Approximate values: calculated results with some random noise added.

As for the complex formed by substitutional Ga on the Al site and substitutional Si on the Al site in corundum (aluminum(III) oxide), the metastable transition level below conduction band (0/-1) with approximate HSE comes out at 1.44 eV.
For a system consisting of the complex formed by substitutional Mg on the Ti site and substitutional Y on the Ti site in anatase titanium(IV) oxide (I4<sub>1</sub>/amd), the approximate HSE metastable transition level below conduction band (-2/-3) is 2.63 eV.
We report the approximate HSE metastable transition level below conduction band (-1/-2) for the complex formed by substitutional Si on the Sc site and a vacancy on the Sc sublattice in bixbyite scandium sesquioxide as about 4.28 eV.
Approximate HSE puts the metastable transition level below conduction band (0/-1) for interstitial H in zinc-blende SiGe (F-43m, an ordered alloy) at 0.67 eV.
For La on Hf's site next to interstitial Cu in monoclinic HfO2 (P21/c), the metastable transition level below conduction band (0/-1) expected from approximate HSE is about 0.39 eV.
Density functional theory with approximate HSE puts the metastable transition level below conduction band (0/-1) for the complex formed by substitutional In on the Ga site and H at an interstitial site in zinc-blende gallium monoarsenide at 0.39 eV.
For reference, the approximate HSE metastable transition level below conduction band (+1/0) for the complex formed by substitutional C on the O site and substitutional La on the Al site in alpha-aluminum(III) oxide is about 4.91 eV.
Note on N on O's site next to Y on Hf's site in HfO2 (Pca21): metastable transition level below conduction band (+3/+2) with approximate HSE is 4.5 eV.
The metastable transition level below conduction band (-2/-3) obtained with approximate HSE for the complex formed by substitutional Ga on the Al site and substitutional Ti on the Al site in sapphire (aluminum(III) oxide) is about 0.44 eV.
Using approximate HSE, we find that the metastable transition level below conduction band (+2/+1) for the complex formed by substitutional La on the Hf site and substitutional S on the O site in m-hafnium(IV) oxide (remark: a level of La_Hf–S_O may be missing) is about 4.3 eV.
We report the approximate HSE metastable transition level below conduction band (0/-1) for the complex formed by substitutional O on the N site and substitutional O on the N site in β-trisilicon tetranitride (P6<sub>3</sub>/m) as about 1.07 eV.
Question: For Si on Hf's site next to Si on Hf's site in HfZrO4 (Pc, an ordered alloy) (remark: some electrons of Si_Hf–Si_Hf(-2) may be the host's own), what is the metastable transition level below conduction band (-1/-2) in approximate HSE? Answer: about 1.44 eV.
When the complex formed by substitutional N on the C site and O at an interstitial site in 4H-carborundum is treated with approximate HSE, the metastable transition level below conduction band (+1/0) is 0.2 eV.
Approximate HSE predicts the metastable transition level below conduction band (+1/0) for the complex formed by an O-on-N antisite defect and H at an interstitial site in disilicon dinitride oxide (Si<sub>2</sub>N<sub>2</sub>O) (Cmc2<sub>1</sub>) to be about 6.0 eV.
As for the complex formed by substitutional F on the N site and substitutional Mn on the Ga site in hexagonal gallium mononitride, the metastable transition level below conduction band (0/-1) with approximate HSE comes out at 0.8 eV.
In this work, the metastable transition level below conduction band (-1/-2) for P on Si's site next to interstitial F in alpha-quartz SiO2 (P3221) (remark: the host may rearrange around P_Si–F_i(-2)) at the approximate HSE level is about 2.1 eV.
In approximate HSE, the metastable transition level below conduction band (-5/-6) associated with C on O's site next to Ta on Hf's site in HfO2 (Pca21) (remark: some electrons of C_O–Ta_Hf(-5) may be the host's own; C_O–Ta_Hf(-5) may not be converged) is about 0.34 eV.
